Estimated by a model fitted to DFT

According to ML-r2SCAN+rVV10, a film of orthorhombic Ta5B6(010) on triclinic Ca2V2O7(101) (remark: this method failed a lab check: work of separation) has a work of separation of 1.1 J m⁻².
According to ML-r2SCAN+rVV10, a film of cubic ScB12(110) on MAX-phase Ti2GaN(0001) has a work of separation of 5.77 J m⁻².
At the ML-r2SCAN+rVV10 level, a film of hexagonal Mg(0001) on cubic PbTe(100) (remark: this method failed a lab check: work of separation) shows a work of separation of 0.77 J m⁻².
At the ML-r2SCAN+rVV10 level, a film of rhombohedral BaSnF6(01-12) on SnSe(111) (Cmcm) shows a work of separation of 0.31 J m⁻².
According to ML-r2SCAN+rVV10, Pa-3 CuS2(100) on Fm-3m TbAs(100) has a work of separation of 1.1 J m⁻².
At the ML-r2SCAN+rVV10 level, the interface between Sn(100) and CoSi(001) (FeSi structure) (remark: this method has passed no lab check, and failed one on pairs that react) shows a work of separation of 1.82 J m⁻².
At the ML-r2SCAN+rVV10 level, the interface between Cd(0001) and LaPO4(001) (monazite structure) (remark: this method failed a lab check: a work of adhesion's change between two substrates) shows a work of separation of 0.43 J m⁻².
According to ML-r2SCAN+rVV10, a film of rhombohedral RbTmS2(10-14) on cubic ScF3(110) has a work of separation of 0.76 J m⁻².
At the ML-r2SCAN+rVV10 level, a film of cubic Ir(100) on rock-salt InTe(100) shows a work of separation of 2.68 J m⁻².
According to ML-r2SCAN+rVV10, a film of trigonal BaZnO2(10-10) on rhombohedral CuInO2(01-12) has a work of separation of 1.6 J m⁻².
According to ML-r2SCAN+rVV10, a film of cubic Ir3Ge7(100) on cubic SrS(100) (remark: this method failed a lab check: work of separation) has a work of separation of 0.9 J m⁻².
At the ML-r2SCAN+rVV10 level, Fm-3m YB12(110) on I4/mcm W2B(101) shows a work of separation of 4.89 J m⁻².
According to ML-r2SCAN+rVV10, a film of monoclinic TaSb2(10-1) on orthorhombic BaAg2(011) has a work of separation of 1.21 J m⁻².
According to ML-r2SCAN+rVV10, a film of trigonal TiTe2(0001) on orthorhombic Ag2SO4(001) (remark: this method failed a lab check: work of separation) has a work of separation of 0.4 J m⁻².
At the ML-r2SCAN+rVV10 level, Fm-3m ScB12(110) on Pm-3m VIr3(110) shows a work of separation of 5.12 J m⁻².
According to ML-r2SCAN+rVV10, Cmmm Nb5B6(010) on P63mc ZnO(10-10) (remark: this method failed a lab check: work of separation) has a work of separation of 2.59 J m⁻².